Estimated by a model fitted to DFT

α-Al2O3 (R-3c), Ca–Li complex (Ca_Al–Li_Al); ML-hybrid DFT (HSE06); binding energy of the complex for neutral defects (positive = bound): 1.48 eV
cubic Sc2O3, Sn–Te complex (Sn_Sc–Te_O); estimated hybrid DFT (HSE06); binding energy of the complex for (Sn_Sc-Te_O)^1- formed from Sn_Sc^1- + Te_O^0 (positive = bound): 0.73 eV
SnO (P4/nmm), diffusion of interstitial Ge, tetragonal, neutral; surrogate DFT (r2SCAN); migration barrier: 0.84 eV
ferroelectric orthorhombic HfO2, In–Ta complex (In_Hf–Ta_Hf); ML-hybrid DFT (HSE06) (remark: shallow levels aren't counted); (1+/0) charge transition level above the VBM: 0.48 eV
GaSb (F-43m), diffusion of interstitial Ge, zinc-blende, neutral; ML-DFT (r2SCAN); migration barrier: 0.68 eV
beta-Ga2O3 (C2/m), In on Ga's site next to Li on Ga's site; estimated hybrid DFT (HSE06); binding energy of the complex for (In_Ga-Li_Ga)^0 formed from In_Ga^0 + Li_Ga^0 (positive = bound): 0.08 eV
hexagonal La2O3 (P-3m1), Ga–Si complex (Ga_La–Si_La); ML-hybrid DFT (HSE06) (remark: shallow levels aren't counted); (1-/3-) charge transition level above the VBM: 4.76 eV
monoclinic ZrO2 (P21/c), Al–Cu complex (Al_Zr–Cu_i); ML-estimated hybrid DFT (HSE06); binding energy of the complex for (Al_Zr-Cu_i)^0 formed from Al_Zr^1- + Cu_i^1+ (positive = bound): 0.99 eV
cubic Y2O3 (Ia-3), As on O's site next to Zn on Y's site; surrogate hybrid DFT (HSE06); binding energy of the complex for neutral defects (positive = bound): 3.18 eV
bixbyite In2O3 (Ia-3), Al–Re complex (Al_In–Re_In); ML-estimated hybrid DFT (HSE06); binding energy of the complex for (Al_In-Re_In)^2+ formed from Al_In^0 + Re_In^2+ (positive = bound): 0.13 eV
zinc-blende InP (F-43m), Zn on In's site next to interstitial Mn; ML-hybrid DFT (HSE06) (remark: shallow levels aren't counted); (1+/0) charge transition level above the VBM: 0.88 eV
alpha-quartz SiO2 (P3221), Li–H complex (Li_Si–H_i); ML-hybrid DFT (HSE06) (remark: shallow levels aren't counted); (2+/1+) charge transition level below the CBM: 7.54 eV
diamond-cubic Ge, Al–Se complex (Al_Ge–Se_Ge); estimated hybrid DFT (HSE06); binding energy of the complex for (Al_Ge-Se_Ge)^1+ formed from Al_Ge^1- + Se_Ge^2+ (positive = bound): 1 eV
zincblende GaAs, Mo–Ti complex (Mo_Ga–Ti_Ga); surrogate hybrid DFT (HSE06) (remark: shallow levels aren't counted); (1+/0) charge transition level above the VBM: 0.64 eV
CdTe (F-43m), diffusion of interstitial Ge, zinc-blende, neutral; estimated DFT (r2SCAN); migration barrier: 0.6 eV
NiSi (Pnma), F migration by the interstitial mechanism, orthorhombic; ML-predicted DFT (r2SCAN); migration barrier: 0.74 eV
SiGe (F-43m), diffusion of interstitial Y, ordered zinc-blende, +1 charge state; ML-estimated DFT (r2SCAN); migration barrier: 1.66 eV
zincblende AlAs (F-43m), Mg–H complex (Mg_Al–H_i); estimated hybrid DFT (HSE06); binding energy of the complex for (Mg_Al-H_i)^0 formed from Mg_Al^1- + H_i^1+ (positive = bound): 0.75 eV
Si2N2O (Cmc21), P on N's site next to Se on O's site; estimated hybrid DFT (HSE06) (remark: shallow levels aren't counted); (0/2-) charge transition level above the VBM: 5.94 eV
2H-MoS2 (P63/mmc), Hf–Sr complex (Hf_Mo–Sr_Mo); estimated hybrid DFT (HSE06); binding energy of the complex for (Hf_Mo-Sr_Mo)^0 formed from Hf_Mo^0 + Sr_Mo^0 (positive = bound): 0.92 eV
anatase TiO2, Fe–N complex (Fe_Ti–N_O); ML-hybrid DFT (HSE06); binding energy of the complex for (Fe_Ti-N_O)^1+ formed from Fe_Ti^1- + N_O^2+ (positive = bound): 0.63 eV
wurtzite AlN, P–Re complex (P_N–Re_Al); ML-estimated hybrid DFT (HSE06) (remark: shallow levels aren't counted); (2+/1+) charge transition level above the VBM: 2.21 eV
tetragonal SrTiO3 (I4/mcm), Hf on Sr's site next to interstitial H; ML-estimated hybrid DFT (HSE06); binding energy of the complex for (Hf_Sr-H_i)^3+ formed from Hf_Sr^2+ + H_i^1+ (positive = bound): 0.17 eV
zincblende ZnSe (F-43m), K–Mn complex (K_i–Mn_i); ML-estimated hybrid DFT (HSE06) (remark: shallow levels aren't counted); (3+/2+) charge transition level above the VBM: 0.25 eV